Estimated by a model fitted to DFT

* Pm-3m MgPd(111) on I-42m Ag2ZnSnS4(001): ML-r2SCAN+rVV10 (remark: this method failed a lab check: work of separation) ideal work of separation 1.59 J/m^2
* LaGaO$_3$(010)–Ce(001) interface: ML-r2SCAN+rVV10 (remark: this method failed a lab check: a work of adhesion's change between two substrates) ideal work of separation 3.75 J/m^2
* RuAl(111)/PrPt$_2$(111): ML-r2SCAN+rVV10 ideal work of separation 4.14 J/m^2
* Co$_2$B(101)/AuI(001): ML-r2SCAN+rVV10 (remark: this method failed a lab check: work of separation) ideal work of separation 0.75 J/m^2
* ScAl$_3$(100)/GaAs(100): ML-r2SCAN+rVV10 (remark: this method failed a lab check: work of separation) ideal work of separation 1.74 J/m^2
* Al(111)/RbHoO$_2$(10$\bar{1}$1): ML-r2SCAN+rVV10 (remark: this method failed a lab check: work of separation) ideal work of separation 0.54 J/m^2
* Ir$_2$Si(001)/ZrSiO$_4$(110): ML-r2SCAN+rVV10 (remark: this method failed a lab check: work of separation) ideal work of separation 0.9 J/m^2
* Cu(111)/Sc$_2$S$_3$(001): ML-r2SCAN+rVV10 (remark: this method failed a lab check: work of separation) ideal work of separation 1.13 J/m^2
* Li(111)/LiZnN(110): ML-r2SCAN+rVV10 (remark: this method failed a lab check: work of separation) ideal work of separation 1.34 J/m^2
* VIr$_3$(110)/InGaSb$_2$(100) [zincblende (110)]: ML-r2SCAN+rVV10 (remark: this method failed a lab check: work of separation) ideal work of separation 3.01 J/m^2
* Fm-3m Ir2P(110) on Pnnm InS(010): ML-r2SCAN+rVV10 (remark: this method failed a lab check: work of separation) ideal work of separation 1.79 J/m^2
* CaZrO$_3$(001)–Rh(001) interface: ML-r2SCAN+rVV10 (remark: this method failed a lab check: a work of adhesion's change between two substrates) ideal work of separation 1.69 J/m^2
* Ti$_3$InN(111)/Al(111): ML-r2SCAN+rVV10 ideal work of separation 2.95 J/m^2
* YPt$_3$(110)/TlInTe$_2$(110): ML-r2SCAN+rVV10 (remark: this method failed a lab check: work of separation) ideal work of separation 2.45 J/m^2
* Pm-3m LaZn(110) on I-42d SiO2(110): ML-r2SCAN+rVV10 (remark: this method failed a lab check: work of separation) ideal work of separation 2.34 J/m^2
* Re(10$\bar{1}$0)/As$_2$S$_3$(010): ML-r2SCAN+rVV10 (remark: this method failed a lab check: work of separation) ideal work of separation 2.5 J/m^2
* Pt$_6$Si$_5$(001)/Ni$_3$P(110): ML-r2SCAN+rVV10 ideal work of separation 2.82 J/m^2
* SrCaSi(001)/La$_2$O$_2$Te(102): ML-r2SCAN+rVV10 ideal work of separation 0.8 J/m^2
* Fm-3m Tl2PtCl6(111) on Imma Ca3GeO(110): ML-r2SCAN+rVV10 ideal work of separation 2.18 J/m^2
* NdZn(110)/Cu$_3$Au(110): ML-r2SCAN+rVV10 ideal work of separation 2.91 J/m^2
* TaN(10$\bar{1}$0) [P$\bar{6}$m2]/MgB$_2$(10$\bar{1}$1): ML-r2SCAN+rVV10 ideal work of separation 2.37 J/m^2
* N-ended Ta$_2$N(0001)–AgMg(110) interface: ML-r2SCAN+rVV10 (remark: this method has passed no lab check, and failed one on pairs that react) ideal work of separation 1.93 J/m^2
* P63/mmc Cd(0001) on F-43m AlSb(111)B: ML-r2SCAN+rVV10 (remark: this method failed a lab check: work of separation) ideal work of separation 0.94 J/m^2
* YCu$_5$(10$\bar{1}$0)/ThO$_2$(111): ML-r2SCAN+rVV10 (remark: this method failed a lab check: work of separation) ideal work of separation 1.16 J/m^2
* Ni$_2$B(101)–Ca(001) interface: ML-r2SCAN+rVV10 (remark: this method has passed no lab check, and failed one on pairs that react) ideal work of separation 2.81 J/m^2
* Cu$_3$Al(100)/Pd$_5$B$_2$(201): ML-r2SCAN+rVV10 ideal work of separation 3.16 J/m^2
* InBi(102)/YTaO$_4$(001): ML-r2SCAN+rVV10 (remark: this method failed a lab check: work of separation) ideal work of separation 0.47 J/m^2
* triclinic HfZrO$_4$(001) [baddeleyite (001)]/AlInN$_2$(010) [wurtzite (10-10)]: ML-r2SCAN+rVV10 ideal work of separation 1.72 J/m^2
* F-43m ZnS(110) on P21/c LaTaO4(100): ML-r2SCAN+rVV10 ideal work of separation 0.87 J/m^2
* SnF$_3$(110)/RbTbSe$_2$(10$\bar{1}$4): ML-r2SCAN+rVV10 ideal work of separation 0.58 J/m^2
* Cmcm Y3Ge4(001) on Fm-3m TaC(100): ML-r2SCAN+rVV10 ideal work of separation 1.55 J/m^2
* Fe$_3$Al(110)/Bi$_2$O$_2$Se(103): ML-r2SCAN+rVV10 (remark: this method failed a lab check: work of separation) ideal work of separation 2.03 J/m^2